- Mg3TeO6 (R3): ML-r2SCAN+rVV10 estimated energy gap 3.93 eV
- 38.9SnO2–32.2ZnO–11.1Ga2O3–17.8HfO2 glass (mol%): ML-r2SCAN+rVV10 (remark: a learned potential made the glass) mass per unit volume 6.68 g/cm³
- amorphous Hf44Mg30Ge26 oxide: ML-r2SCAN+rVV10 (remark: a learned potential made the glass) tensile modulus 122 GPa
- K2Se2O6·2H2O (Pnma), (100) surface, from the bulk band edges: ML-hybrid DFT (HSE06) VBM depth below vacuum 7.66 eV